ML-r2SCAN+rVV10 predicts that hexagonal Bi₅MnY₃ in P6₃/mcm, hexagonal has a universal anisotropy index of 1.14. ML-r2SCAN meta-GGA gives orthorhombic Au₇PdCu₄Co₃Sc₉Sr₂ in Amm2, orthorhombic a universal anisotropy index of 0.49.